Properties predicted by machine learning for real and hypothetical materials (not first-principles results):

With ML-DFT-r2SCAN, we obtain for In4 Pt1 Ti1 (Pm-3m) a modulus of rigidity (G) of 37.5 GPa.

Calculations on Cr2Ni9Cu (P4/mmm) with ML-DFT-r2SCAN yield a modulus of rigidity (G) of 99 GPa.

Calculations on Co1 Er1 Zr5 (P4/mmm) with ML-DFT-r2SCAN yield a modulus of rigidity (G) of 38.5 GPa.

Calculations on Ba1 Cu2 Hf1 S4 (I222) with ML-DFT-r2SCAN yield a modulus of rigidity (G) of 12.2 GPa.